Values estimated by a neural network for materials that may not exist (not first-principles results).

With ML-DFT (r2SCAN), we obtain for a-N25Ni65Ta10 (remark: a learned potential made the glass; the modulus is about 15% above a fully relaxed glass's) a Young's modulus of 129 GPa.
Calculations on RhBi on 6H-SiC(000-1) with ML-r²SCAN with HSE06 band edges (remark: this method failed a lab check) yield an electron barrier of 1.10 eV.
With ML-r²SCAN with HSE06's shift, we obtain for a-Zr0.61Sr0.28Si0.11OxNy (N/(N+O) = 0.12) (remark: a learned potential made the glass; this method failed a lab check) a predicted Tauc gap of 4.14 eV.
With ML-r²SCAN+rVV10 with HSE06 band edges, we obtain for interstitial H in BS [R-3m] (remark: further charges may be stable) a transition level above valence band (0/-1) of 1.77 eV.
With ML-DFT (r2SCAN), we obtain for Ga3Ge5In2 [P-1, No. 2] a predicted band gap of 0.00 eV.
Calculations on Ba3Ag3BiBr6 [Cmcm] with ML-r²SCAN+rVV10 yield a shear modulus of 11.8 GPa.
With an ML model of a learned potential, we obtain for a-Si0.66Y0.34OxNy (N/(N+O) = 0.19) a density of 3.49 g/cm³.
With ML-r²SCAN on a learned potential's paths, we obtain for barium vacancy hopping in BaNTi2 [P63/mmc, No. 194] (path: the easiest) a migration barrier of 0.53 eV.
With ML-r²SCAN+rVV10 with HSE06 band edges, we obtain for orthorhombic BaZnOS(001) deposited on orthorhombic Bi2GeO5(100), coincidence cell 2 a valence offset (film less substrate) of 1.92 eV.
With ML-DFT (r2SCAN), we obtain for C3Nb2Ti [C2/m, No. 12] a bulk modulus of 299 GPa.
With ML-DFT (r2SCAN), we obtain for Ba8PtF2N [P2/m] a predicted band gap of 0.00 eV.
With ML-hybrid DFT (HSE06), we obtain for C24H42As2Cl2Pd [P-1, No. 2] a predicted band gap of 3.70 eV.
Calculations on a Fe(110) coating on InTaO4(010) (wolframite structure) with ML-r²SCAN+rVV10 with HSE06 band edges yield an electron barrier of 1.44 eV.
With ML-DFT (r2SCAN), we obtain for Cd3SeTe2 [Cc, No. 9] a mean lattice thermal conductivity with one isotope of each element at 300 K by the Boltzmann equation in r2SCAN of 3.8 W/(m K).
With ML-DFT (r2SCAN), we obtain for silver vanadium oxide [C2/m, No. 12] a mean lattice thermal conductivity with one isotope of each element at 300 K by the Boltzmann equation in r2SCAN of 1.79 W/(m K).
With ML-r²SCAN+rVV10, we obtain for Al28As7CuP24Si2 [P-1, No. 2] a bulk modulus of 88 GPa.